Machine-learning estimates, not calculations

ML-estimated HSE06 predicts that interstitial Be with substitutional Ge on the C site as its nearest neighbour in cubic diamond (C) has a fixed-charge binding energy for Ge_C(0) + Be_i(+1) → Ge_C–Be_i(+1) of -0.12 eV. surrogate HSE06 predicts that the Lu_Hf-Mn_Hf pair in monoclinic HfO2 (P21/c) has a binding energy (positive if they attract) (Lu_Hf(-1) + Mn_Hf(+2) → Lu_Hf–Mn_Hf(+1)) of 0.62 eV. surrogate r2SCAN predicts that N_i carrying total charge -1 in HfSiO4 (zircon-type) has a long-range migration barrier of 1.23 eV. surrogate HSE06 gives the B_Ge-N_i pair in SiGe, ordered as zinc blende (the real alloy is random) (remark: shallow levels aren't counted) a 0/-1 level relative to the VBM of 0.65 eV. ML-HSE06 predicts that a nearest-neighbor pair of magnesium in place of one indium atom and substitutional boron on the indium sublattice in c-In2O3 (remark: shallow levels aren't counted) has a +2/+1 transition level relative to the CBM (downward) of 2.27 eV. estimated r2SCAN gives chlorine migration by the vacancy mechanism in MgO (Fm-3m) (rock-salt, on O's site, paired with a vacancy of O, charge +1) a hopping barrier for long-range diffusion of 4.78 eV. ML-predicted HSE06 gives the C_Ga-Ni_i pair in wurtzite GaN (remark: shallow levels aren't counted) a (0/-1) level measured from the valence band maximum of 3.18 eV. ML-predicted HSE06 gives a Cd_Hf substitution next to Ti replacing a Hf atom in HfZrO4 (Pc) (an ordered alloy) an energy released by the reaction Cd_Hf(0) + Ti_Hf(0) → Cd_Hf–Ti_Hf(0) of 0.39 eV. estimated HSE06 predicts that a nearest-neighbor pair of Mn at an Al site and B at an Al site in α-Al2O3 (remark: shallow levels aren't counted) has a transition level above valence band (0/-1) of 3.58 eV. surrogate HSE06 predicts that Ar atom at an interstitial site carrying total charge 0 in zinc-blende GaSb has a diffusion barrier of 1.01 eV. ML-estimated HSE06 gives a Pd_Si substitution beside P replacing a Si atom in 4H-SiC a binding energy (positive if they attract) (P_Si(+1) + Pd_Si(-1) → P_Si–Pd_Si(0)) of 0.52 eV. ML-estimated HSE06 predicts that a nearest-neighbor pair of Sr in place of one Ge atom and Ni at a Ge site in argutite (GeO2) has a fixed-charge binding energy (q = 0) of 1.3 eV. estimated HSE06 gives the Al_Ga-P_Ga pair in beta-Ga2O3 (remark: shallow levels aren't counted) a transition level above valence band (+2/0) of 3.69 eV. ML-HSE06 gives the 1NN complex of the Cr interstitial with P on the O sublattice in quartz (SiO2) (P3221) a complex binding energy, P_O(0) + Cr_i(+1) → P_O–Cr_i(+1) of 2.5 eV. ML-HSE06 gives Te_Se–V_Se pair in the 0 charge state in ZnSe (zinc-blende) a hopping barrier for long-range diffusion of 2.5 eV. surrogate HSE06 predicts that Pd_int [+2] in BeO (wurtzite) has a kinetic barrier to long-range diffusion of 1.29 eV.